Zr6ZnSn (space group P-6m2)
functional: ML-r2SCAN
modulus of elasticity in shear: 38 GPa

Os2NiCo3Si3 (osmium nickel cobalt silicide) (space group Amm2, no. 38)
functional: ML-r2SCAN
modulus of elasticity in shear: 110 GPa

Cs6MoW2O12 (cesium molybdenum tungsten oxide) (space group Pnma, no. 62)
functional: ML-r2SCAN+U+rVV10
modulus of elasticity in shear: 9 GPa

S5CaTe4 (space group I4/mmm, no. 139)
functional: ML-r2SCAN+rVV10
modulus of elasticity in shear: 20 GPa

LaCoRhSnAs (space group P4/nmm, no. 129)
functional: ML-r2SCAN
modulus of elasticity in shear: 54 GPa

LaW2Si2C (space group P-4m2, no. 115)
functional: ML-r2SCAN
modulus of elasticity in shear: 98 GPa

La5Mg4Sn intermetallic (space group P3m1, no. 156)
functional: ML-r2SCAN
modulus of elasticity in shear: 19 GPa

Pd3InAl2 (space group P4/mmm)
functional: ML-r2SCAN
modulus of elasticity in shear: 50 GPa

Zr4VSe8 (zirconium vanadium selenide) (space group P-3m1, no. 164)
functional: ML-r2SCAN
modulus of elasticity in shear: 38 GPa

Sc6Ge8Bi2Se15S5 (space group P-3m1, no. 164)
functional: ML-r2SCAN
modulus of elasticity in shear: 21 GPa

Sc3Te6Se (space group Pbam, no. 55)
functional: ML-r2SCAN+rVV10
modulus of elasticity in shear: 25 GPa

CoNiAs4 (cobalt nickel arsenide) (space group P2_1/c, no. 14)
functional: ML-PBEsol
modulus of elasticity in shear: 84 GPa

Ca7DyGa45Ag14Ru (space group Immm, no. 71)
functional: ML-r2SCAN
modulus of elasticity in shear: 35 GPa

Sr3La3Al2Zn (space group P-62m)
functional: ML-r2SCAN
modulus of elasticity in shear: 17 GPa

Ca5Mg2Zn34Ni3Sn9 (space group Amm2, no. 38)
functional: ML-r2SCAN
modulus of elasticity in shear: 32 GPa

Pd8Au17Sn4 intermetallic (space group I4_1/a, no. 88)
functional: ML-r2SCAN
modulus of elasticity in shear: 26 GPa

Cs2RuCl6 (cesium ruthenium chloride) (space group Fm-3m, no. 225)
functional: ML-r2SCAN+rVV10
modulus of elasticity in shear: 9 GPa

MgCu intermetallic (space group Pm-3m, no. 221)
functional: ML-r2SCAN
modulus of elasticity in shear: 40 GPa

MgRhB (magnesium rhodium boride) (space group P6_222, no. 180)
functional: ML-r2SCAN
modulus of elasticity in shear: 74 GPa

TaP (space group Pmm2)
functional: ML-r2SCAN
modulus of elasticity in shear: 133 GPa

Mg3In (space group Fm-3m)
functional: ML-r2SCAN
modulus of elasticity in shear: 17 GPa

KAu2Cd4 intermetallic (space group P4_2/mnm, no. 136)
functional: ML-r2SCAN
modulus of elasticity in shear: 17 GPa

Ca5LaPt6 (space group Cmmm)
functional: ML-r2SCAN
modulus of elasticity in shear: 31 GPa

Hf4V2O13 (space group C2/c)
functional: ML-r2SCAN+rVV10
modulus of elasticity in shear: 64 GPa